## rhombohedral N₂O₂Pt [R-3m], F_O
ML-HSE06 hybrid DFT results
remark: further charges may be stable
acceptor ionization energy (1-/0): 2.74 eV